# Machine-learning estimates for real and hypothetical materials

formula, method, remark, p-type Schottky barrier height [eV]
HfTe₃(001) on InGaAs₂(001) [zincblende (100)], ML-r2SCAN+rVV10 with HSE06 band edges, this method failed a lab check, -0.18
Co₂Si(101) on WO₃(001), ML-r2SCAN+rVV10 with HSE06 band edges, this method failed a lab check, 2.35